Estimated by a model fitted to DFT

cubic ZnFe2O4 (100)/cubic ZnTe (100) interface by ML-predicted r2SCAN+rVV10 → ideal work of separation (W_sep) 1.66 J m-2
cubic Mg2Ge (110)/tetragonal InGaSb2 (100) [zincblende (110)] interface by ML-predicted r2SCAN+rVV10 → ideal work of separation (W_sep) 1.42 J m-2
cubic MgAg (110)/cubic NbO (100) interface by ML-predicted r2SCAN+rVV10 → ideal work of separation (W_sep) 2.21 J m-2
rock-salt ThGe (100)/cubic BaSnO3 (110) interface by ML-predicted r2SCAN+rVV10 (remark: this method failed a lab check: work of separation) → ideal work of separation (W_sep) 2.17 J m-2